Approximate values from a learned model for known or invented materials.

[ML-r2SCAN+rVV10] triclinic C₁₈H₁₅AsNO₃P (P1̄): mh* = 12.2 m₀
[ML-r2SCAN with HSE06 band edges] RhPb₂/O-terminated diamond (001) metal-semiconductor junction (remark: this method failed a lab check): n-type Schottky barrier height = 2.94 eV
[ML-r2SCAN with HSE06's shift] amorphous Ge30Si23Se47 (remark: a learned potential made the glass; this method failed a lab check): estimated optical band gap (Tauc) = 1.15 eV
[ML-r²SCAN] Ni2CuC2 (P4/mbm): bulk elastic modulus = 229 GPa
[ML-r²SCAN] a-SiO₂/a-HfO₂ (oxide layer: 75% Ge + 25% Tb) (remark: a learned potential made the glass; this method failed a lab check; the HfO2 is largely crystalline): threshold voltage shift ΔVth = -0.134 V
[ML-r²SCAN] crystalline Ti₃Mo/HfO₂ interface (remark: a learned potential made the glass): unrelaxed interfacial separation energy per unit area = 4.04 J/m2
[ML-r²SCAN] monoclinic SrCu₃As₂ (C2/m): ωp = 3.00 eV
[ML-r²SCAN] orthorhombic Pd₂Zr (Pnnm): resistivity ρ at 300 K = 25.8 micro-ohm cm